Formula & Space group & System & Functional & Remark & Result \\
\hline
NaTi$_{2}$O$_{4}$(OH) bilayer & - & - & ML-r2SCAN+rVV10 & this method failed a lab check & work of separation 0.502 J/m² \\
NaKGa$_{2}$Te$_{3}$ & No. 12 & temperature: 300 & ML-r2SCAN+rVV10 & - & mean lattice thermal conductivity with one isotope of each element at 300 K by the Boltzmann equation in r2SCAN 0.96 W/(m K) \\
Ce$_{6}$Zr$_{2}$Cu$_{3}$O$_{19}$ & No. 60 & F-on-O substitution, defect formation energy minimized over growth conditions & ML-r2SCAN with HSE06 band edges & further charges may be stable & formation energy with Fermi level in mid gap -0.20 eV \\
Hg$_{2}$Pt$_{3}$Se$_{8}$ & No. 55 & N-on-Se substitution & ML-hybrid DFT (HSE06) & further charges may be stable & transition level above valence band (0/-1) 0.45 eV \\
MgZn$_{5}$SeS$_{5}$ & No. 44 & - & ML-r2SCAN+rVV10 & - & hole mass 0.89 m_e \\
NbGa3 & Pm-3m & (100) surface & ML-DFT (r2SCAN) & - & surface energy 0.95 J/m² \\
crystalline Ag$_{3}$Ni on ZrO$_{2}$, with 2 O/nm² at the interface & - & - & ML-DFT (r2SCAN) & a learned potential made the glass & unrelaxed work of separation 1.85 J/m² \\
Cs2Mg15H32 & C2/m & - & ML-DFT (r2SCAN) & - & electronic permittivity by r2SCAN 3.42 \\
Sr2Ni4CuSb3 & P-4m2 & Cu and Ni on each other's sites, charge: 0 & ML-DFT (r2SCAN) & - & energy to exchange two nearby atoms 0.10 eV \\
amorphous B40Ti33Li27 oxide & - & - & ML-r2SCAN with HSE06's shift & a learned potential made the glass; this method failed a lab check & predicted Tauc gap 4.36 eV \\
amorphous Si$_{15}$W$_{61}$Y$_{24}$ & - & - & ML-DFT (r2SCAN) & a learned potential made the glass & formation energy 0.19 eV/atom \\
Pt(111) coating on Y$_{2}$Si$_{2}$O$_{7}$(110) & - & - & ML-r2SCAN+rVV10 with HSE06 band edges & - & electron barrier 3.32 eV \\
WTe2 & P63/mmc & Mn on W's site & ML-r2SCAN+rVV10 with HSE06 band edges & further charges may be stable & transition level above valence band (0/-1) 0.84 eV \\
Bi2MgO6 & P42/mnm & (111) surface & ML-DFT (r2SCAN) & - & adsorption energy of NH3 by r2SCAN -1.69 eV \\
BaHf$_{x}$Ti$_{1-x}$O$_{3}$ (x = 0.25)/LaInO$_{3}$, (001) orientation, at the in-plane lattice constant of LaScO$_{3}$ & - & - & an ML model of a dielectric-dependent hybrid+SOC & this method failed a lab check & electron barrier from the first layer into the second 1.52 eV \\
orthorhombic Rh$_{2}$O$_{3}$(100) covered by L12 VIr$_{3}$(111) & - & - & ML-r2SCAN+rVV10 with HSE06 band edges & this method failed a lab check & electron barrier 1.04 eV \\